Machine-learning estimates, not calculations

{"compound": "YPd₃(111) on a gold(100) substrate", "method": "ML-predicted r2SCAN+rVV10", "work of separation [J/m²]": 2.93}
{"compound": "FeNi(101) on a zinc telluride (111)A substrate", "method": "ML-predicted r2SCAN+rVV10", "remark": "this method failed a lab check: work of separation", "work of separation [J/m²]": 1.34}
{"compound": "niobium diantimonide (10-1) on a magnesium sulfide (100) substrate", "method": "ML-predicted r2SCAN+rVV10", "remark": "this method failed a lab check: work of separation", "work of separation [J/m²]": 0.3}
{"compound": "P6/mmm TaB2(0001) on R-3m RbErO2(0001)", "method": "ML-predicted r2SCAN+rVV10", "remark": "this method failed a lab check: work of separation", "work of separation [J/m²]": 0.53}
{"compound": "Pd₁₆S₇(110) on a barium cerate (001) substrate", "method": "ML-predicted r2SCAN+rVV10", "remark": "this method failed a lab check: work of separation", "work of separation [J/m²]": 1.34}
{"compound": "yttrium monosilicide (010) on a ZrPtGe(101) substrate", "method": "ML-predicted r2SCAN+rVV10", "work of separation [J/m²]": 2.41}
{"compound": "niobium(110) on top of lithium gallate (010) (β-NaFeO2 structure)", "method": "ML-predicted r2SCAN+rVV10", "remark": "this method failed a lab check: a work of adhesion's change between two substrates", "work of separation [J/m²]": 2.47}
{"compound": "Zr(0001) on C-ended Ti3AlC(111) (antiperovskite structure)", "method": "ML-predicted r2SCAN+rVV10", "remark": "this method has passed no lab check, and failed one on pairs that react", "work of separation [J/m²]": 4.59}
{"compound": "aluminum(111) on top of dititanium nitride (110) (anti-rutile structure)", "method": "ML-predicted r2SCAN+rVV10", "remark": "this method has passed no lab check, and failed one on pairs that react", "work of separation [J/m²]": 3.05}
{"compound": "calcium chromate (100) on a lithium phosphide (0001) substrate", "method": "ML-predicted r2SCAN+rVV10", "work of separation [J/m²]": 0.73}
{"compound": "cerium(001) on top of hafnium nitride (110) (rock salt structure)", "method": "ML-predicted r2SCAN+rVV10", "remark": "this method has passed no lab check, and failed one on pairs that react", "work of separation [J/m²]": 3.13}
{"compound": "dysprosium oxytelluride (101) on a trigonal lanthanum oxide (0001) substrate", "method": "ML-predicted r2SCAN+rVV10", "work of separation [J/m²]": 1.07}
{"compound": "Ti₅Te₄(110) on a dysprosium dihydride (111) substrate", "method": "ML-predicted r2SCAN+rVV10", "work of separation [J/m²]": 1.07}
{"compound": "palladium silicide (0001) on a dysprosium(0001) substrate", "method": "ML-predicted r2SCAN+rVV10", "work of separation [J/m²]": 3.68}
{"compound": "P42/mnm Ti2N(110) on P4/mmm NbRu(111)", "method": "ML-predicted r2SCAN+rVV10", "work of separation [J/m²]": 4.74}
{"compound": "Sn(100) on ZrO2(001) (baddeleyite structure)", "method": "ML-predicted r2SCAN+rVV10", "remark": "this method failed a lab check: a work of adhesion's change between two substrates", "work of separation [J/m²]": 0.62}
{"compound": "YCo₅(0001) on a gold(100) substrate", "method": "ML-predicted r2SCAN+rVV10", "work of separation [J/m²]": 3.29}
{"compound": "dysprosium dihydride (110) on a titanium diboride (10-11) substrate", "method": "ML-predicted r2SCAN+rVV10", "work of separation [J/m²]": 2.08}
{"compound": "titanium disilicide (010) [Cmcm] on a CaPtO₃(110) substrate", "method": "ML-predicted r2SCAN+rVV10", "remark": "this method failed a lab check: work of separation", "work of separation [J/m²]": 4.07}
{"compound": "I41/amd Mo2N(101) on P-4m2 CdZnTe2(100) [zincblende (110)]", "method": "ML-predicted r2SCAN+rVV10", "remark": "this method failed a lab check: work of separation", "work of separation [J/m²]": 2.25}
{"compound": "PtCoO₂(01-12) on a Ta₂GaC(0001) substrate", "method": "ML-predicted r2SCAN+rVV10", "work of separation [J/m²]": 4.37}
{"compound": "lutetium(0001) on a rubidium hydride (100) substrate", "method": "ML-predicted r2SCAN+rVV10", "remark": "this method failed a lab check: work of separation", "work of separation [J/m²]": 1.01}
{"compound": "palladium monogermanide (101) on a Pt₂Ge₃(001) substrate", "method": "ML-predicted r2SCAN+rVV10", "work of separation [J/m²]": 2.27}
{"compound": "niobium(110) on a rhombohedral lanthanum aluminate (01-12) substrate", "method": "ML-predicted r2SCAN+rVV10", "remark": "this method failed a lab check: work of separation", "work of separation [J/m²]": 1.71}
{"compound": "CuAu(101) on TaN-ended TaN(11−21) (ε-TaN structure)", "method": "ML-predicted r2SCAN+rVV10", "remark": "this method has passed no lab check, and failed one on pairs that react", "work of separation [J/m²]": 2.55}
{"compound": "P63/mmc Tb(10-10) on I41/a SrMoO4(001)", "method": "ML-predicted r2SCAN+rVV10", "remark": "this method failed a lab check: work of separation", "work of separation [J/m²]": 2.06}
{"compound": "ruthenium aluminide (110) on a magnesium iodide (0001) substrate", "method": "ML-predicted r2SCAN+rVV10", "remark": "this method failed a lab check: work of separation", "work of separation [J/m²]": 0.37}
{"compound": "Fdd2 PdF4(110) on R-3 MgPSe3(0001)", "method": "ML-predicted r2SCAN+rVV10", "work of separation [J/m²]": 0.46}
{"compound": "trinickel silicide (110) on a Ta₃Al₂C(110) substrate", "method": "ML-predicted r2SCAN+rVV10", "work of separation [J/m²]": 5.34}
{"compound": "Pm-3m Pd3Sn(110) on P6/mmm ThIr5(10-10)", "method": "ML-predicted r2SCAN+rVV10", "work of separation [J/m²]": 3.39}
{"compound": "LuIr₂(111) on a TbZn(111) substrate", "method": "ML-predicted r2SCAN+rVV10", "work of separation [J/m²]": 4.56}
{"compound": "tantalum(110) on a Pd₁₆S₇(110) substrate", "method": "ML-predicted r2SCAN+rVV10", "work of separation [J/m²]": 4.36}